About these data: all values are estimated by a machine-learned model of the named method and are neither calculated nor measured. Some random noise has been added.

Next is In on a host lattice site placed at the Sn-on-Si(111) interface (remark: an idealized interface), where surrogate r2SCAN puts the energy of segregation (dopant at the optimal interface site minus dopant in the semiconductor) at -1.1 eV.
The surrogate HSE06 value of the pair binding energy for Se substituting for Ge in the first coordination shell of interstitial N in Ge (Fd-3m) (remark: all defects neutral) is 1.48 eV.
The relaxed separation work for a layer of Rh(001) on a substrate of rutile-type TiO2(110) with 6.5 atoms of B per square nanometre sandwiched between them (remark: this method failed a lab check: a work of adhesion's change between two substrates), according to surrogate r2SCAN+rVV10, is 1.5 J/m².
The segregation energy per atom (most stable interface position minus a position inside the semiconductor) that surrogate r2SCAN assigns to Pd at an interstitial site at the interface between ScZn12 and Si(111) (remark: an idealized interface) is about -1.9 eV.
For an interstitial Mn atom at the interface of Ge(111) with an overlayer of CoSi2 (remark: an idealized interface), the bulk-to-interface transfer energy (dopant energy at the best interface site minus that in the semiconductor) at the surrogate r2SCAN level of theory is -3.31 eV.
Estimated segregation energy per atom (most stable interface position minus a position inside the semiconductor) for YSb (rock salt) on Si(111) with Ga at a site normally held by Si at the interface (remark: an idealized interface) (surrogate r2SCAN): -1.03 eV.
[surrogate HSE06] The full dissociation energy (cost of separating the cluster into a vacancy and individual dopants, all neutral) for the vacancy-centred C2In2V cluster in Ge (Fd-3m) is 1.5 eV.
